GaS(0001) [P6$_{3}$/mmc] with a Cu(100) [Fm-3m] overlayer
functional: ML-r2SCAN+rVV10
remark: this method failed a lab check
ideal work of separation (W$_{sep}$): 0.69 J m⁻²

Bi$_{2}$CaS$_{6}$Zr [P4$_{2}$/mcm, no. 132]
functional: ML-r2SCAN and r2SCAN+rVV10
ε(0): 65.0

2L-Co(OH)$_{2}$
functional: ML-r2SCAN+rVV10
remark: this method failed a lab check
work of adhesion (W$_{ad}$): 0.621 J m⁻²

LaZn$_{4}$/SiGe(100)
functional: ML-r²SCAN
interface energy E$_{int}$: 0.29 J m⁻²

TiAl(101)/Si-terminated W$_{5}$Si$_{3}$(110)
functional: ML-r2SCAN+rVV10
remark: this method failed a lab check
separation work: 3.49 J m⁻²

Al$_{4}$Ga$_{2}$Zn$_{5}$ (110) [C2/m, no. 12]
functional: an ML model of the study of adsorption in HSE06 (starting from r2SCAN's structures)
HSE06 adsorption energy of H: 0.08 eV

amorphous Se-Sb (39 at.% Sb, balance Se)
functional: ML-r2SCAN+D3
remark: a learned potential made the glass
ΔE$_{f}$: -0.18 eV per atom

GeSb$_{2}$Se$_{4}$ [R3m, no. 160], Sb self-interstitial
functional: ML-HSE
remark: further charges may be stable
donor level (0/1+) above E$_{v}$: 0.37 eV

Ca0.5Pb0.5TiO3/AgNbO3 on LaAl0.75Ga0.25O3(001)
functional: an ML model of a dielectric-dependent hybrid + SOC
remark: this method failed a lab check
valence-band edge of Ca$_{0.5}$Pb$_{0.5}$TiO$_{3}$ above that of AgNbO$_{3}$: 0.49 eV

HfSiO$_{4}$ with a crystalline N overlayer
functional: ML-r²SCAN
remark: a learned potential made the glass; this method failed a lab check
Φ$_{m}$,eff: 4.48 eV

In$_{10}$Mg$_{2}$Pd$_{3}$ [P-1, no. 2], In vacancy diffusion, path: the easiest
functional: ML-r2SCAN+rVV10 on a learned potential's paths
migration energy ΔE$_{m}$: 0.45 eV

amorphous Mg-Ba-O (cation ratio Mg:Ba = 57:43)
functional: ML-r2SCAN+rVV10
remark: a learned potential made the glass
Young's modulus (Y): 63 GPa

Ca$_{2}$N contact to single-layer PdS$_{2}$
functional: ML-r2SCAN+rVV10
unrelaxed separation energy per unit area: 2.25 J m⁻²

Cr$_{4}$GaTi [F-43m, no. 216]
functional: ML-r²SCAN
G: 77 GPa

Bi(0001)/polar orthorhombic hafnia-type ZrO$_{2}$(210)
functional: ML-r2SCAN+rVV10 with HSE06 band edges
n-type barrier height: 2.22 eV

MoTa$_{8}$YZn$_{2}$ (10-10) [P31m, no. 157]
functional: ML-r²SCAN
workfunction: 3.74 eV